Properties predicted by machine learning for materials that may not exist (not calculations).

## amorphous ZrO2 with an AgNi metal gate
ML-DFT-r2SCAN results
remark: a learned potential made the glass
unrelaxed work of separation: 0.7 J/m²

## crystalline IrTa on amorphous HfSiO4
ML-DFT-r2SCAN results
remark: a learned potential made the glass
unrelaxed work of separation: 2.5 J/m²

## amorphous Al2O3 with a LaZn metal gate, with 7 interfacial O atoms per nm²
ML-DFT-r2SCAN results
remark: a learned potential made the glass
unrelaxed work of separation: 2.9 J/m²

## amorphous ZrO2 with a crystalline AlOs metal gate, with 7 interfacial O atoms per nm²
ML-DFT-r2SCAN results
remark: a learned potential made the glass
unrelaxed work of separation: 3.2 J/m²

## BaZr on amorphous ZrO2 with 4.5 O/nm² between them
ML-DFT-r2SCAN results
remark: a learned potential made the glass
unrelaxed work of separation: 3.3 J/m²

## amorphous ZrO2 with a largely disordered Cd metal gate, with 4.5 interfacial O atoms per nm²
ML-DFT-r2SCAN results
remark: a learned potential made the glass
unrelaxed work of separation: 3.1 J/m²

## Zn3Ti on amorphous SiO2
ML-DFT-r2SCAN results
remark: a learned potential made the glass
unrelaxed work of separation: 0.4 J/m²

## amorphous HfO2 with a largely disordered La3Pt metal gate, with 7 interfacial O atoms per nm²
ML-DFT-r2SCAN results
remark: a learned potential made the glass
unrelaxed work of separation: 3.6 J/m²

## FeSi on amorphous ZrO2
ML-DFT-r2SCAN results
remark: a learned potential made the glass
unrelaxed work of separation: 1.6 J/m²

## amorphous HfO2 with a Bi3Ta metal gate
ML-DFT-r2SCAN results
remark: a learned potential made the glass
unrelaxed work of separation: 0.3 J/m²

## amorphous HfO2 with an AlHf metal gate, with 4.5 interfacial O atoms per nm²
ML-DFT-r2SCAN results
remark: a learned potential made the glass
unrelaxed work of separation: 3.2 J/m²

## amorphous HfSiO4 with a Zr3Ni metal gate
ML-DFT-r2SCAN results
remark: a learned potential made the glass
unrelaxed work of separation: 2.7 J/m²

## amorphous HfSiO4 with a CdHf metal gate
ML-DFT-r2SCAN results
remark: a learned potential made the glass
unrelaxed work of separation: 0.9 J/m²

## crystalline Cu on amorphous HfSiO4 with 4.5 O/nm² between them
ML-DFT-r2SCAN results
remark: a learned potential made the glass
unrelaxed work of separation: 1.6 J/m²

## amorphous HfO2 with a FeW metal gate
ML-DFT-r2SCAN results
remark: a learned potential made the glass
unrelaxed work of separation: 2.9 J/m²

## amorphous ZrO2 with a HfSn metal gate
ML-DFT-r2SCAN results
remark: a learned potential made the glass
unrelaxed work of separation: 2.1 J/m²

## amorphous ZrO2 with a largely disordered Zn3Pt metal gate, with 7 interfacial O atoms per nm²
ML-DFT-r2SCAN results
remark: a learned potential made the glass
unrelaxed work of separation: 3.6 J/m²

## amorphous HfO2 with a crystalline HfC metal gate, with 4.5 interfacial O atoms per nm²
ML-DFT-r2SCAN results
remark: a learned potential made the glass
unrelaxed work of separation: 3.5 J/m²

## BaIr on amorphous ZrO2
ML-DFT-r2SCAN results
remark: a learned potential made the glass
unrelaxed work of separation: 2.3 J/m²

## amorphous Al2O3 with a Tl3Sc metal gate
ML-DFT-r2SCAN results
remark: a learned potential made the glass
unrelaxed work of separation: 1.1 J/m²

## Ta3Ca on amorphous Al2O3
ML-DFT-r2SCAN results
remark: a learned potential made the glass
unrelaxed work of separation: 2.3 J/m²

## amorphous Al2O3 with a W3Ta metal gate
ML-DFT-r2SCAN results
remark: a learned potential made the glass
unrelaxed work of separation: 2.7 J/m²

## Pd3Fe on amorphous SiO2
ML-DFT-r2SCAN results
remark: a learned potential made the glass
unrelaxed work of separation: 0.5 J/m²

## amorphous SiO2 with a CuV metal gate
ML-DFT-r2SCAN results
remark: a learned potential made the glass
unrelaxed work of separation: 0.7 J/m²